{"compound": "orthorhombic BaMgF₄(010)/high-temperature BaSiO₃(001) interface", "method": "ML-r2SCAN+rVV10 with HSE06 band edges", "valence band offset (BaMgF₄ relative to BaSiO₃) [eV]": -2.92}
{"compound": "Sr2BN2F", "space_group": "Pnma", "system": "C on N's site", "method": "ML-r2SCAN with HSE06 band edges", "remark": "further charges may be stable", "acceptor ionization energy (0/-1) [eV]": 1.64}
{"compound": "copper titanium tungsten oxide CuTiWO₆", "space_group": "No. 102", "method": "ML-r2SCAN+U and HSE06", "electronic part of the relative permittivity (εel)": 5.79}
{"compound": "InBi/InGaAs₂(001) metal-semiconductor junction", "method": "ML-r2SCAN", "specific interfacial energy [J/m2]": 0.41}
{"compound": "K₄OF₂", "space_group": "No. 38", "method": "ML-r2SCAN", "ε(0)": 8.5}
{"compound": "a-Co₀.₇₂Nb₀.₁₆P₀.₁₂", "method": "ML-r2SCAN", "remark": "a learned potential made the glass", "formation energy per atom [eV/atom]": -0.09}
{"compound": "bilayer SbHBr", "method": "ML-r2SCAN+rVV10", "remark": "this method failed a lab check", "work of separation W_sep [J/m2]": 0.222}
{"compound": "zinc nickel vanadium oxide ZnNiVO₄", "space_group": "No. 20", "system": "neutral vanadium vacancy, at the V-rich extreme", "method": "ML-r2SCAN+U", "ΔEf [eV]": 6.38}
{"compound": "rubidium zirconium fluoride RbZrF₅", "space_group": "No. 64", "method": "ML-r2SCAN", "electronic part of the relative permittivity (εel)": 2.29}
{"compound": "CaCu₂EuSe₃S", "space_group": "No. 1", "method": "ML-HSE06", "predicted energy band gap [eV]": 0.00}
{"compound": "SnHfRb₂Cs₆O₈", "space_group": "No. 1", "method": "ML-r2SCAN", "CBM effective mass [m_e]": 0.47}
{"compound": "V₄Co₂Ba₃O₁₄F₂", "space_group": "No. 12", "system": "for T = 300 K", "method": "ML-r2SCAN+U", "phonon thermal conductivity of the isotopically pure crystal [W m⁻¹ K⁻¹]": 1.91}
{"compound": "strontium thorium nitride SrTh₆N₉", "space_group": "No. 10", "system": "(001) slab", "method": "ML-r2SCAN", "E_surf [J/m2]": 0.83}
{"compound": "amorphous Zn37Ba36B27 oxide", "method": "ML-r2SCAN+rVV10", "remark": "a learned potential made the glass", "formation energy per atom [eV/atom]": -2.47}
{"compound": "melt-quenched amorphous Si₀.₅₇Y₀.₄₃O₁.₇₈₅", "method": "ML-r2SCAN", "remark": "a learned potential made the glass", "static relative permittivity εr": 9.6}
{"compound": "HfV2O5F", "space_group": "R3", "system": "at 300 K", "method": "ML-r2SCAN+U+rVV10", "phonon thermal conductivity of the isotopically pure crystal [W m⁻¹ K⁻¹]": 7.1}
{"compound": "a-Nb₀.₉₃In₀.₀₇", "method": "ML-r2SCAN+rVV10", "remark": "a learned potential made the glass", "density (d) [g/cm³]": 8.24}
{"compound": "AuZn₂SbO₆", "space_group": "No. 12", "system": "for T = 300 K", "method": "ML-r2SCAN", "phonon thermal conductivity of the isotopically pure crystal [W m⁻¹ K⁻¹]": 9.5}
{"compound": "manganese aluminum arsenide Mn₃AlAs₃", "space_group": "No. 156", "method": "ML-r2SCAN+rVV10", "predicted energy band gap [eV]": 0.00}
{"compound": "copper chromium telluride Cu₃CrTe", "space_group": "No. 119", "method": "ML-r2SCAN+rVV10", "ΔHf [eV/atom]": 0.04}
{"compound": "CsCl-type TbMg(110)/B1 LiF(100)", "method": "ML-r2SCAN+rVV10", "remark": "this method failed a lab check", "W_sep [J/m2]": 0.31}
{"compound": "melt-quenched amorphous Ga₀.₅₇Si₀.₂₇W₀.₁₆O₁.₈₇₅", "method": "ML-r2SCAN+rVV10", "remark": "a learned potential made the glass", "Young's modulus of elasticity [GPa]": 61}
{"compound": "NaCl-type TbAs(100)/cubic Y₃Al₅O₁₂(100)", "method": "ML-r2SCAN+rVV10", "remark": "this method failed a lab check", "W_sep [J/m2]": 1.15}
{"compound": "amorphous Si55Y29Sc16 oxide", "method": "ML-r2SCAN", "remark": "a learned potential made the glass", "predicted energy gap including band tails [eV]": 4.57}
{"compound": "TiC(100)/single-layer SnSe₂", "method": "ML-r2SCAN+rVV10", "unrelaxed W_sep [J/m2]": 0.62}
{"compound": "a-HfO₂ covered by Ca₃Si", "method": "ML-r2SCAN", "remark": "a learned potential made the glass", "rigid work of separation [J/m2]": 2.94}
{"compound": "a-Al₂O₃ covered by crystalline Al₃Ir", "method": "ML-r2SCAN", "remark": "a learned potential made the glass", "rigid work of separation [J/m2]": 2.07}
{"compound": "CaV₂Se₉P₂", "space_group": "No. 62", "method": "ML-r2SCAN+U", "remark": "without LO-TO splitting", "highest-frequency Γ mode without LO–TO splitting [cm-1]": 479}
{"compound": "aluminum cobalt carbide AlCoC₂", "space_group": "No. 194", "method": "ML-r2SCAN", "ωp [eV]": 3.91}
{"compound": "GaAs/InAlP (In content 37.5%) heterojunction on InP(001)", "method": "ML-HSE06 with spin–orbit coupling", "remark": "this method failed a lab check", "valence band offset (GaAs relative to In₀.₃₇₅Al₀.₆₂₅P) [eV]": 0.72}
{"compound": "TbZn3", "space_group": "Fmmm", "method": "ML-r2SCAN", "remark": "4f levels left out", "predicted energy band gap [eV]": 0.00}
{"compound": "PbHf₀.₇₅Ti₀.₂₅O₃/KNbO₃ heterojunction on PbSnO₃(001)", "method": "an ML model of a dielectric-dependent hybrid with spin–orbit coupling", "remark": "this method failed a lab check", "valence band offset (PbHf₀.₇₅Ti₀.₂₅O₃ relative to KNbO₃) [eV]": 0.61}